{"formula": "Mo3Au2B6", "sg": "Immm", "case": "(013) surface", "xc": "ML-DFT (r2SCAN)", "surface energy [J/m²]": 1.7}
{"formula": "(110) As1 N1 Sr2 Zn1 surface", "sg": "P4/mmm", "xc": "ML-DFT (r2SCAN)", "surface energy [J/m²]": 0.7}
{"formula": "CuVO3 (copper vanadium oxide)", "sg": "C2/m", "case": "(11-1) face", "xc": "ML-DFT (r2SCAN)", "surface energy [J/m²]": 0.5}
{"formula": "(11-2) As2 Ba1 O8 Si1 surface", "sg": "C2/m", "xc": "ML-DFT (r2SCAN)", "surface energy [J/m²]": 0.6}